## Y$_2$Se$_2$O [Immm], 300 K
ML-r2SCAN+rVV10 results
lattice contribution to the thermal diffusivity: 4 mm²/s